Estimated by a model fitted to DFT

With surrogate r2SCAN, we obtain for the Mn interstitial in the +1 charge state in YOF (rhombohedral) a migration energy of 2 eV.
With ML-r2SCAN, we obtain for vacancy-mediated Ti_Ge (V_Ge partner) carrying total charge -1 in Ge (Fd-3m) (diamond-cubic) a migration energy of 1.21 eV.
With estimated r2SCAN, we obtain for Si(i) [+2] in wurtzite AlN a migration enthalpy of 1.27 eV.
Calculations on the -1 state of As atom at an interstitial site in wurtzite BeO with surrogate r2SCAN yield a hopping barrier for long-range diffusion of 1.29 eV.
With ML-predicted r2SCAN, we obtain for the B_Ti-V_Ti pair in Ti (hcp) an energy barrier for diffusion (excluding formation) of 1.19 eV.
With estimated HSE06, we obtain for the +2 state of C on the O site paired with a O vacancy in Sc2O3 (Ia-3) (bixbyite) a migration energy of 1.88 eV.
With ML-predicted HSE06, we obtain for interstitial Sn atoms in the 0 charge state in InGaAs2 (ordered zinc-blende) a hopping barrier for long-range diffusion of 0.62 eV.
With ML-estimated HSE06, we obtain for Ni_i(+2) in zinc-blende ZnS a migration barrier of 0.76 eV.
With estimated HSE06, we obtain for the +1 state of Al atom at an interstitial site in LiTaO3 (R3c) (rhombohedral) a diffusion barrier of 1.54 eV.
With estimated r2SCAN, we obtain for vacancy-mediated Ca diffusion in W (Im-3m) (bcc, on W's site, paired with a vacancy of W) a migration energy of 2.07 eV.
Calculations on the -2 state of the Lu_Si-V_Si pair in silicon with estimated r2SCAN yield an energy barrier for diffusion (excluding formation) of 2.51 eV.
With ML-estimated r2SCAN, we obtain for diffusing Co interstitials, q = -1 in Si2N2O (Cmc21) (orthorhombic) a diffusion barrier of 0.59 eV.
With ML-estimated r2SCAN, we obtain for interstitial N diffusion in HfSiO4 (I41/amd) (zircon-type, charge -1) a kinetic barrier to long-range diffusion of 1.27 eV.
Calculations on interstitial C in the 0 charge state in ZnO (wurtzite) with surrogate r2SCAN yield a migration barrier of 1.42 eV.
Calculations on mobile interstitial Cr in the 0 charge state in SiC (3C) with surrogate r2SCAN yield a migration barrier of 3.05 eV.
With ML-predicted r2SCAN, we obtain for Ga migration by the vacancy mechanism in AlAs (F-43m) (zinc-blende, on Al's site, paired with a vacancy of Al, charge -3) an energy barrier for diffusion (excluding formation) of 1.96 eV.
Calculations on Re_Hf with a neighbouring V_Hf with charge -3 in HfO2 (monoclinic) with ML-HSE06 yield a migration barrier of 3.64 eV.
Calculations on H_int in NiSi (Pnma) (orthorhombic) with ML-estimated r2SCAN yield a migration enthalpy of 0.56 eV.
With ML-r2SCAN, we obtain for Be interstitial carrying total charge +2 in zircon, ZrSiO4 a kinetic barrier to long-range diffusion of 0.54 eV.
With ML-r2SCAN, we obtain for Ge interstitial in the +2 charge state in Al2O3 (C2/m) (θ-phase) an energy barrier for diffusion (excluding formation) of 0.83 eV.
With surrogate r2SCAN, we obtain for Au_N bound to a nearest-neighbour N vacancy in rock-salt TiN a diffusion barrier of 3.54 eV.
With surrogate r2SCAN, we obtain for vacancy-assisted Zr on Cd sites (with V_Cd) in charge state -2 in CdTe (F-43m) (zinc-blende) a long-range migration barrier of 1.36 eV.
Calculations on mobile interstitial P in charge state +5 in Cu2O (cuprite) with ML-HSE06 yield a migration barrier of 1.6 eV.
Calculations on Mn substituting C and migrating via a C vacancy in TaC (Fm-3m) (rock-salt) with surrogate r2SCAN yield a kinetic barrier to long-range diffusion of 4.15 eV.